Rough figures, taken from calculations and perturbed at random

Task: estimate the approximate HSE06 result for N_int^+1 in MgO in Fm-3m (rock-salt, unpaired electrons: 2).
Answer: long-range migration barrier (in all three dimensions) 3.18 eV

Q: What does approximate r2SCAN give for the interstitial Hf atom with charge +4 in La2O3 in P-3m1 (hexagonal)?
A: The long-range migration barrier (within the (0 0 1) plane) is 1.37 eV.

Task: estimate the approximate HSE06 result for F_O with a neighbouring V_O, q = +1 in polar orthorhombic HfO2 (remark: At the highest saddle the closed shell isn't the lowest electronic state; If the spin changes on the way, to 2 unpaired electrons, the barrier in r2SCAN could be as low as 2.42 eV; If the spin changes on the way, to 2 unpaired electrons, the barrier in HSE06 could be as low as 2.57 eV; In r2SCAN, in the smaller cell, this record's own spin lies at only 1.73 eV at the highest saddle of the path with 2 unpaired electrons).
Answer: kinetic barrier to long-range diffusion (along [0 0 1]) 2.86 eV

Task: estimate the approximate HSE06 result for diffusing N interstitials with charge -1 in GeO2 in P42/mnm (rutile).
Answer: energy barrier for diffusion (excluding formation) (in all three dimensions) 2.56 eV

Q: What does approximate r2SCAN give for the 0 state of O interstitial in C (diamond-cubic)?
A: The kinetic barrier to long-range diffusion (in all three dimensions) is 2.5 eV.

Q: What does approximate HSE06 give for ruthenium migration by the interstitial mechanism in CaF2 in Fm-3m (fluorite-type, charge +1, unpaired electrons: 3) (remark: 1 of the search's elastic bands or relaxations gave no result, which could hide a lower path; r2SCAN's barrier changed by -0.36 eV from the smaller supercell to the larger, so it may not be converged in the cell's size)?
A: The rate-limiting migration barrier (in all three dimensions) is 2.8 eV.

Q: What does approximate r2SCAN give for antimony migration by the interstitial mechanism in GaN in P63mc (wurtzite, charge +3) (remark: In r2SCAN another form that isn't compact lies up to 0.1 eV below the one that the barrier counts from)?
A: The diffusion barrier (within the (0 0 1) plane) is 1.47 eV.

Q: What does approximate r2SCAN give for Nb_Ti bound to a nearest-neighbour Ti vacancy in Ti in P63/mmc (hcp)?
A: The diffusion barrier (within the (0 0 1) plane) is 0.51 eV.

Q: What does approximate HSE06 give for F migration by the interstitial mechanism in HfSiO4 in I41/amd (zircon-type, charge -1)?
A: The migration barrier (along [0 0 1]) is 0.17 eV.

Q: What does approximate r2SCAN give for Sc-site Ti with an adjacent Sc vacancy [-2] in Sc2O3 in Ia-3 (bixbyite)?
A: The rate-limiting migration barrier (in all three dimensions) is 2.4 eV.

Q: What does approximate HSE06 give for F migration by the interstitial mechanism in SiGe in F-43m (ordered zinc-blende, charge +1) (remark: At the lowest form or the saddle a carrier is only weakly bound, and spreads over much of the supercell)?
A: The migration enthalpy (in all three dimensions) is 1.47 eV.

Task: estimate the approximate r2SCAN result for interstitial He in fcc Au (remark: The final single points moved r2SCAN's barrier by -0.08 eV, so it depends on the k-points, or on which electronic state a run finds).
Answer: long-range migration barrier (in all three dimensions) 0.7 eV

Q: What does approximate r2SCAN give for substitutional W on the Ti sublattice diffusing with a Ti vacancy in TiC in Fm-3m (rock-salt) (remark: The C atoms round a vacancy of Ti can bond to each other in many ways, of which a search meets only some)?
A: The migration enthalpy (in all three dimensions) is 6.83 eV.

Q: What does approximate r2SCAN give for F_i in Ir in Fm-3m (fcc)?
A: The migration barrier (in all three dimensions) is 1.67 eV.

Task: estimate the approximate r2SCAN result for Ar interstitial, q = 0 in BeO (wurtzite).
Answer: energy barrier for diffusion (excluding formation) (in all three dimensions) 1.24 eV

Q: What does approximate HSE06 give for interstitial Mg in charge state +2 in SnO2 (rutile)?
A: The migration barrier (along [0 0 1]) is 0.16 eV.

Q: What does approximate r2SCAN give for Ge substituting Si and migrating via a Si vacancy in NiSi in Pnma (orthorhombic)?
A: The rate-limiting migration barrier (along [0 1 0]) is 1.99 eV.

Q: What does approximate r2SCAN give for Ti migration by the vacancy mechanism in ZrN in Fm-3m (rock-salt, on Zr's site, paired with a vacancy of Zr) (remark: The lowest form has the vacancy as far from the guest as the definition allows, so they may repel, and be kept together only by the definition)?
A: The rate-limiting migration barrier (in all three dimensions) is 4.19 eV.

Q: What does approximate r2SCAN give for Bi(Si) diffusing via V(Si), q = +1 in SiC (4H, unpaired electrons: 2)?
A: The migration energy (within the (0 0 1) plane) is 6.2 eV.

Q: What does approximate r2SCAN give for diffusing K interstitials, q = +1 in InGaZnO4 in P2/m (ordered crystalline) (remark: r2SCAN's barrier changed by -0.36 eV from the smaller supercell to the larger, so it may not be converged in the cell's size; In r2SCAN a form with the displaced host atom further from the guest, or the host further rearranged, lies up to 0.2 eV below the lowest compact form)?
A: The hopping barrier for long-range diffusion (along [0 1 0]) is 0.57 eV.

Task: estimate the approximate r2SCAN result for H_i(+1) in ZrO2 (monoclinic).
Answer: activation energy for migration (within the (1 0 0) plane) 0.88 eV

Task: estimate the approximate HSE06 result for Pt migration by the interstitial mechanism in MoS2 in P63/mmc (bulk 2H, charge 0) (remark: r2SCAN's barrier changed by -0.10 eV from the smaller supercell to the larger, so it may not be converged in the cell's size).
Answer: diffusion barrier (within the (0 0 1) plane) 0.84 eV

Q: What does approximate r2SCAN give for the +1 state of mobile interstitial Li in CdTe in F-43m (zinc-blende)?
A: The kinetic barrier to long-range diffusion (in all three dimensions) is 0.33 eV.

Task: estimate the approximate r2SCAN result for mobile interstitial C [+4] in YF3 in Pnma (orthorhombic).
Answer: migration barrier (along [0 1 0]) 1.9 eV

Q: What does approximate HSE06 give for Hf migration by the interstitial mechanism in GaSb in F-43m (zinc-blende, charge +1, unpaired electrons: 3) (remark: If the spin changes on the way, to 1 unpaired electrons, the barrier in r2SCAN could be as low as 1.19 eV)?
A: The kinetic barrier to long-range diffusion (in all three dimensions) is 1.81 eV.

Q: What does approximate r2SCAN give for interstitial Pd diffusion in AlN in P63mc (wurtzite, charge 0)?
A: The migration barrier (within the (0 0 1) plane) is 1.17 eV.

Task: estimate the approximate HSE06 result for the As interstitial in the +1 charge state in β-Si3N4.
Answer: migration barrier (along [0 0 1]) 0.23 eV

Task: estimate the approximate r2SCAN result for interstitial H in charge state -1 in rhombohedral LaAlO3.
Answer: energy barrier for diffusion (excluding formation) (within the (0 0 1) plane) 1.42 eV

Q: What does approximate r2SCAN give for Pd_int^+2 in In2O3 (bixbyite, unpaired electrons: 2) (remark: The lowest form's or the saddle's largest moves, in the smaller cell and then in HSE06, add up to over 0.8 Å, so HSE06's value is less sure; If the spin changes on the way, to 0 unpaired electrons, the barrier in r2SCAN could be as low as 1.35 eV; If the spin changes on the way, to 0 unpaired electrons, the barrier in HSE06 could be as low as 1.25 eV)?
A: The activation energy for migration (in all three dimensions) is 1.93 eV.

Task: estimate the approximate r2SCAN result for Hf(In) diffusing via V(In) in charge state -2 in zinc-blende InP.
Answer: migration barrier (in all three dimensions) 1.23 eV

Q: What does approximate HSE06 give for Te substituting Ge and migrating via a Ge vacancy [-2] in Ge (diamond-cubic)?
A: The energy barrier for diffusion (excluding formation) (in all three dimensions) is 1.27 eV.

Task: estimate the approximate r2SCAN result for interstitial C atoms carrying total charge +4 in Ga2O3 (β-phase).
Answer: kinetic barrier to long-range diffusion (along [0 1 0]) 1.64 eV